Calculated results with some random noise added

Calculations on a defect pair of substitutional titanium on the hafnium site and substitutional sulfur on the oxygen site in m-hafnium oxide with approximate HSE06 yield a binding energy (positive if they attract) (between neutral defects) of 0.63 eV.